Estimates, from a fitted model

Columns: ML-estimated point of fusion [K]; ML-estimated bulk modulus B [GPa]
Cs0.77K0.23Cl [Fm-3m] | 916 17.0
Se2Au | 868 36.8
F (fluorine) | 78.0 4.01
AlCuP2Se6 | 909 34.6
Mg0.035Zr0.0329Hf0.0021Ga0.93N | 2137 189
ErRb3Cl6 | 1073 16.5
MoSc2 | 1632 88
Sr2K | 705 8.4
Ag4ReB9O19 | 1043 74
PbNa8O6 | 1230 57
Al2FeCl8 | 540 13.6
LuSI | 1727 25.4
Sb0.56As1.44 | 894 45.5
Pm2S3 (promethium(III) sulfide) | 2032 84
TiCu2 | 1299 134
Lu6Ba4Te12Se | 1759 39.6
Cs2OBr6 | 542 9.5
NbRbS3 | 1156 27.6
hexagonal Cd17Tb2 [#194] | 929 59
Nd0.2Fe1.8O3 | 1735 195
TiCaTeO2 | 1615 62
cubic Pt3S7 [#229] | 1286 54
CuBiRh2Se6 | 1123 83
IrAs0.77N0.23 | 1471 218
Sn2Yb | 1186 53
Cs2TiI2F3.99Cl0.01 | 778 14.7
InMnNb | 1524 124
Ba2SnAs2Se6 | 1002 27.8
HoI3O9 | 906 45.1
SiAuIr | 1448 202
ScGaO3 | 2205 197
TiC2O5 | 806 29.0